Surrogate-model predictions

Compound & Symmetry & System & Method & Migration barrier [eV] \\
\hline
GaP & F-43m & Be migration by the interstitial mechanism, zinc-blende, charge 0 & surrogate HSE06 & 0.87 \\